Output of a DFT surrogate (not simulated directly):

Calculations on Ag2O3 (010) on top of hexagonal MoS2 (0001) with ML-r2SCAN+rVV10 with HSE06 band edges yield a conduction offset (film less substrate) of -0.67 eV.

With ML-r2SCAN+U shifted to the HSE06 gap, we obtain for Na2MgTaCr6F27 (P2/c) an efficiency of an ideal solar cell 0.5 μm thick by direct absorption of 0.1 %.

Calculations on Fr2NiSnF8 (P2/m, #10) with ML-r2SCAN+U yield an elastic constant (C33) of 56 GPa.

Calculations on Ca12BeAl2Te14Se2 (P-1, #2) with ML-r2SCAN+rVV10 yield a vibrational free energy (100 K) of 19.3 meV/atom.